# Predictions of a model fitted to DFT for possibly hypothetical materials (not simulated directly)

CuInMo2O8 (C2/c, no. 15) was studied in ML-r2SCAN, where its integrated intensity of the strongest infrared absorption band equals 3163 km/mol.